Values estimated by a neural network for possibly hypothetical materials (not simulated directly).

According to ML-r2SCAN+rVV10, Mo25K2N3F5 (space group P1, #1) has a single-crystal elastic constant C66 of 68.9 GPa.

At the ML-DFT-r2SCAN level, Ir3BiTi2Zr4Cs2 (space group Pnma, #62) shows a single-crystal elastic constant C66 of 33.9 GPa.